Estimated by a model fitted to DFT

Calculations on N on O's site next to Zn on Zr's site in monoclinic ZrO2 in P21/c with estimated HSE06 yield a binding energy (positive if they attract) (N_O(-1) + Zn_Zr(-2) → N_O–Zn_Zr(-3)) of -0.44 eV.